These calculated values have been blurred a little, so none is exact

Within approximate HSE06 hybrid DFT, N_B–H_i in hexagonal BN (remark: at or just beyond a band edge in HSE06) is found to have a (+/2+) level relative to the valence band maximum of -0.2 eV.
N on O's site next to interstitial F in bixbyite In2O3 in Ia-3 was studied in approximate HSE06 hybrid DFT (remark: N_O–F_i(+3) can rearrange into a lower defect; N_O–F_i(+3) is lower with its parts further apart; N_O–F_i can rearrange into a lower defect; F_i can rearrange into a lower defect), where its pair binding energy (positive means attraction) for (N_O–F_i) (q = +3) from N_O (q = +4) + F_i (q = -1) equals 0.59 eV.
Within approximate HSE06 hybrid DFT, Pd on Si's site next to interstitial H in diamond cubic Si in Fd-3m is found to have a (-/0) level relative to the valence band maximum of 0.85 eV.
Ga_Hf–Y_Hf in ordered Hf0.5Zr0.5O2 in Pc (ordered alloy) was studied in approximate HSE06 hybrid DFT (remark: the host may rearrange around Ga_Hf–Y_Hf(+2); the host may rearrange around Ga_Hf(+1); the host may rearrange around Y_Hf(+1)), where its pair binding energy (positive means attraction) for (Ga_Hf–Y_Hf) (q = +2) from Ga_Hf (q = +1) + Y_Hf (q = +1) equals 0.93 eV.
Within approximate HSE06 hybrid DFT, Si_Al–Vac_Al in rhombohedral LaAlO3 in R-3c (remark: the host may rearrange around Si_Al–v_Al(+1)) is found to have a (2-/+) level relative to the valence band maximum of 0.56 eV.
Vac_N–H_i in sinoite (Si2N2O) was studied in approximate HSE06 hybrid DFT (remark: v_N–H_i(+4) may not be converged; v_N–H_i can rearrange into a lower defect; at or just beyond a band edge in HSE06), where its (2+/4+) level relative to the valence band maximum equals -0.68 eV.
Ba_Hf–Sr_Hf in monoclinic HfO2 in P2_1/c was studied in approximate HSE06 hybrid DFT (remark: the host may rearrange around Ba_Hf(0)), where its pair binding energy (positive means attraction) for (Ba_Hf–Sr_Hf) (q = -2) from Ba_Hf (q = 0) + Sr_Hf (q = -2) equals 0.93 eV.
F_C–Mg_Si in 4H-SiC was studied in approximate HSE06 hybrid DFT, where its pair binding energy (positive means attraction) for (F_C–Mg_Si) (q = -1) from F_C (q = +1) + Mg_Si (q = -2) equals 3.01 eV.
Within approximate HSE06 hybrid DFT, Hf_Ga–O_i in β-Ga2O3 is found to have a pair binding energy (positive means attraction) for neutral defects of 2.32 eV.
Hf on Si's site next to interstitial H in alpha-quartz SiO2 in P3221 was studied in approximate HSE06 hybrid DFT, where its pair binding energy (positive means attraction) for (Hf_Si–H_i) (q = -1) from Hf_Si (q = 0) + H_i (q = -1) equals 0.48 eV.
Within approximate HSE06 hybrid DFT, interstitial B (B_i) diffusion in wurtzite GaN in P6_3mc (3+ charge state) is found to have a migration barrier within the (0 0 1) plane of 1.09 eV.
Within approximate HSE06 hybrid DFT, Ge on Al's site next to Hf on Al's site in α-Al2O3 in R-3c is found to have a pair binding energy (positive means attraction) for EF = Ev + Eg/2 of -0.28 eV.
Within approximate HSE06 hybrid DFT, F on O's site next to Si on Hf's site in HfSiO4 in I41/amd is found to have a pair binding energy (positive means attraction) for neutral defects of 2.53 eV.
Interstitial Ag (Ag_i) diffusion in rhombohedral LiTaO3 in R3c (2+ charge state, unpaired electrons: 1) was studied in approximate HSE06 hybrid DFT, where its migration barrier within the (0 0 1) plane equals 1.49 eV.
Within approximate HSE06 hybrid DFT, Vac_Sn–H_i in tetragonal rutile SnO2 (remark: the host may rearrange around v_Sn–H_i(0); v_Sn–H_i can rearrange into a lower defect) is found to have a (2-/0) level relative to the valence band maximum of 2.02 eV.
Within approximate r2SCAN meta-GGA, H migration by the interstitial mechanism in ZnTe in F-43m (zinc-blende, charge +1) is found to have a three-dimensional migration energy of 0.85 eV.